Neural-network predictions:

[ML-r²SCAN+U shifted to the HSE06 gap] PbNiFe2O6 (R3): direct optical absorption onset E_onset at 1 μm⁻¹ = 2.57 eV
[ML-r²SCAN+rVV10 shifted to the HSE06 gap] NiK2Te2 (Immm, No. 71): direct optical absorption onset E_onset at 1 μm⁻¹ = 2.39 eV
[ML-r²SCAN+U shifted to the HSE06 gap] NaOsS2O8 (P-3, No. 147): direct optical absorption onset E_onset at 1 μm⁻¹ = 2.67 eV
[ML-r²SCAN+U shifted to the HSE06 gap] GeSb2O4 (P42/mbc): direct optical absorption onset E_onset at 1 μm⁻¹ = 2.65 eV
[ML-r²SCAN shifted to the HSE06 gap] K2VP2AuS8 (C2/c, No. 15): direct optical absorption onset E_onset at 1 μm⁻¹ = 2.16 eV
[ML-r²SCAN+U+rVV10 shifted to the HSE06 gap] CaPuMnIn3Br12 (Pm): direct optical absorption onset E_onset at 1 μm⁻¹ = 1.97 eV
[ML-r²SCAN+rVV10 shifted to the HSE06 gap] PdGeS3 (C2/m, No. 12): direct optical absorption onset E_onset at 1 μm⁻¹ = 2.62 eV
[ML-r²SCAN+rVV10 shifted to the HSE06 gap] Bi2SiSe5 (C2/m, No. 12): direct optical absorption onset E_onset at 1 μm⁻¹ = 1.82 eV
[ML-r²SCAN+rVV10 shifted to the HSE06 gap] K2GaAlSe4 (I-4): direct optical absorption onset E_onset at 1 μm⁻¹ = 3.46 eV
[ML-r²SCAN+rVV10 shifted to the HSE06 gap] MgCdTe2 (Pm): direct optical absorption onset E_onset at 1 μm⁻¹ = 2.30 eV
[ML-r²SCAN shifted to the HSE06 gap] Rb2UO9As2 (Pmmn, No. 59): direct optical absorption onset E_onset at 1 μm⁻¹ = 4.75 eV
[ML-r²SCAN+rVV10 shifted to the HSE06 gap] NaCuIn2Te4 (P21): direct optical absorption onset E_onset at 1 μm⁻¹ = 1.51 eV
[ML-r²SCAN+rVV10 shifted to the HSE06 gap] C14H8ZnN5 (C2/c, No. 15): direct optical absorption onset E_onset at 1 μm⁻¹ = 3.07 eV
[ML-r²SCAN+U shifted to the HSE06 gap] V8Al2Mg22O33 (Immm, No. 71): direct optical absorption onset E_onset at 1 μm⁻¹ = 4.21 eV
[ML-r²SCAN shifted to the HSE06 gap] RbGeSbO5 (Pna21, No. 33): direct optical absorption onset E_onset at 1 μm⁻¹ = 4.73 eV
[ML-r²SCAN+rVV10 shifted to the HSE06 gap] MgAgNaSe2 (P2/c, No. 13): direct optical absorption onset E_onset at 1 μm⁻¹ = 3.03 eV